# Output of a DFT surrogate (not simulated directly)

Sc4Co3Zn (space group I4/mmm), (116) surface | ML-DFT-r2SCAN | surface formation energy 1.79 J/m²
amorphous La2O3–TiO2–Sc2O3–ZrO2 (36.7 mol% La2O3, 44.6 mol% TiO2, 7.2 mol% Sc2O3, 11.5 mol% ZrO2) | ML-DFT-r2SCAN (remark: a learned potential made the glass) | ε(0) 24.1
As2SiS4 (space group Cmc21), (110) surface | ML-r²SCAN+rVV10 | VBM depth below vacuum 5.78 eV
Fe2As3S (space group Pm), (001) face | ML-DFT-r2SCAN | surface formation energy 1.10 J/m²